Surrogate-model predictions

## F-43m ZnSe(110) on Cmcm InI(111)
ML-r²SCAN+rVV10 results
work of separation per unit area: 0.49 J/m2

## molybdenum(110)/lithium gallate (010) interface
ML-r²SCAN+rVV10 results
remark: this method failed a lab check: a work of adhesion's change between two substrates
interface separation energy: 2.14 J/m2

## P6/mmm CoSn(10-10) on P63/mmc MnTe(0001)
ML-r²SCAN+rVV10 results
remark: this method failed a lab check: work of separation
work of separation per unit area: 1.35 J/m2

## CrB-type tantalum monoboride (001) grown on bcc molybdenum(111)
ML-r²SCAN+rVV10 results
work of separation per unit area: 4.96 J/m2

## tetragonal tantalum arsenide (103) grown on tetragonal Ti4O5(101)
ML-r²SCAN+rVV10 results
work of separation per unit area: 2.79 J/m2

## delafossite PtCoO2(0001) grown on cubic ZrMo2(111)
ML-r²SCAN+rVV10 results
work of separation per unit area: 7.07 J/m2

## bcc tungsten(100) grown on β′-TaRu(101)
ML-r²SCAN+rVV10 results
work of separation per unit area: 5.3 J/m2

## cubic cobalt disilicide (111) grown on orthorhombic germanium selenide (100)
ML-r²SCAN+rVV10 results
remark: this method failed a lab check: work of separation
work of separation per unit area: 0.7 J/m2

## P63/mmc Zn(10-10) on Fd-3m Si(100)
ML-r²SCAN+rVV10 results
remark: this method failed a lab check: work of separation
work of separation per unit area: 1.54 J/m2

## orthorhombic Pd3Te2(021) grown on hexagonal ruthenium(10-10)
ML-r²SCAN+rVV10 results
work of separation per unit area: 3.25 J/m2

## P63/mmc Ho(0001) on Pbcn Mo2C(010)
ML-r²SCAN+rVV10 results
work of separation per unit area: 4.08 J/m2

## cubic iridium(110) grown on tetragonal AlInAs2(112) [zincblende (110)]
ML-r²SCAN+rVV10 results
remark: this method failed a lab check: work of separation
work of separation per unit area: 3.18 J/m2

## cubic cobalt monosilicide (110) grown on B2 HoMg(110)
ML-r²SCAN+rVV10 results
work of separation per unit area: 2.99 J/m2

## cubic yttrium dihydride (110) grown on cubic ruthenium aluminide (100)
ML-r²SCAN+rVV10 results
work of separation per unit area: 3.3 J/m2

## titanium aluminide (101)/molybdenum dioxide (010) interface
ML-r²SCAN+rVV10 results
remark: this method has passed no lab check, and failed one on pairs that react
interface separation energy: 3.61 J/m2

## rock-salt neodymium monotelluride (100) grown on WC-type molybdenum phosphide (10-10)
ML-r²SCAN+rVV10 results
work of separation per unit area: 1.95 J/m2